Machine-learning estimates, not calculations

estimated r²SCAN+rVV10 gives Pnma MgB4(100) on P21/c Ba2Bi2O5(10-1) an interfacial work of separation of 1.08 J/m^2. estimated r²SCAN+rVV10 gives a NdS(100)/SrPd2(111) junction an interfacial work of separation of 1.26 J/m^2. estimated r²SCAN+rVV10 predicts that a Ni(001) coating on RuB2(110) (ruthenium diboride type) (remark: this method has passed no lab check, and failed one on pairs that react) has an interfacial work of separation of 4.52 J/m^2. estimated r²SCAN+rVV10 gives a TiRe(110)/Ag(110) junction an interfacial work of separation of 2.9 J/m^2. estimated r²SCAN+rVV10 gives an YCo5(0001)/Ge2As2Te5(0001) junction (remark: this method failed a lab check: work of separation) an interfacial work of separation of 1.76 J/m^2. estimated r²SCAN+rVV10 predicts that P-3m1 PdTe2(0001) on P63/mmc MnTe(0001) (remark: this method failed a lab check: work of separation) has an interfacial work of separation of 0.53 J/m^2. estimated r²SCAN+rVV10 predicts that Pm-3m LaPb3(100) on Fm-3m ThGe(100) has an interfacial work of separation of 1.44 J/m^2. estimated r²SCAN+rVV10 predicts that a LiPd(10-11)/CdCN2(11-20) junction (remark: this method failed a lab check: work of separation) has an interfacial work of separation of 1.67 J/m^2. estimated r²SCAN+rVV10 predicts that a Sn(110)/NbAu2(11-20) junction has an interfacial work of separation of 2.32 J/m^2. estimated r²SCAN+rVV10 gives Fm-3m Rh(111) on Fm-3m CdF2(111) (remark: this method failed a lab check: work of separation) an interfacial work of separation of 0.91 J/m^2. estimated r²SCAN+rVV10 predicts that a NdOBr(001)/Mg2NF(100) junction has an interfacial work of separation of 0.33 J/m^2. estimated r²SCAN+rVV10 gives a Mg(10-11)/ZrAl3(001) junction an interfacial work of separation of 1.94 J/m^2. estimated r²SCAN+rVV10 predicts that R-3m B13C2(01-12) on Pm-3m LaMg(110) has an interfacial work of separation of 3.55 J/m^2. estimated r²SCAN+rVV10 predicts that R-3m HgIn(01-12) on I-42d SiO2(100) (remark: this method failed a lab check: work of separation) has an interfacial work of separation of 1.43 J/m^2. estimated r²SCAN+rVV10 gives a SrNb4O6(001)/BaSnO3(100) junction (remark: this method failed a lab check: work of separation) an interfacial work of separation of 3.36 J/m^2. estimated r²SCAN+rVV10 gives a V3Ge(110)/CoSn(0001) junction an interfacial work of separation of 4.8 J/m^2. estimated r²SCAN+rVV10 gives a SrWO4(112)/TeO2(110) junction an interfacial work of separation of 0.63 J/m^2. estimated r²SCAN+rVV10 predicts that a Cr5B3(112)/ZrSi(001) junction has an interfacial work of separation of 3.92 J/m^2. estimated r²SCAN+rVV10 gives a PtGe(001)/MgTe2O5(010) junction (remark: this method failed a lab check: work of separation) an interfacial work of separation of 0.82 J/m^2. estimated r²SCAN+rVV10 gives a Ta2Te3(20-1)/KI(110) junction (remark: this method failed a lab check: work of separation) an interfacial work of separation of 0.24 J/m^2. estimated r²SCAN+rVV10 predicts that a Ru(10-11)/Bi2O2Se(112) junction (remark: this method failed a lab check: work of separation) has an interfacial work of separation of 2.13 J/m^2. estimated r²SCAN+rVV10 gives Nb(110) on Nb2O5(100) (B-type pentoxide structure) (remark: this method failed a lab check: a work of adhesion's change between two substrates) an interfacial work of separation of 3 J/m^2. estimated r²SCAN+rVV10 predicts that a WP2(010)/cubic NbN(100) junction has an interfacial work of separation of 1.87 J/m^2. estimated r²SCAN+rVV10 predicts that a Ti2AlN(0001)/AuZn(100) junction has an interfacial work of separation of 3.79 J/m^2.